hexagonal GeIrRh3SnY3 in P-6, No. 174 by ML-DFT (r2SCAN) => absorptive part ε2 of the complex permittivity for 633 nm light 16.1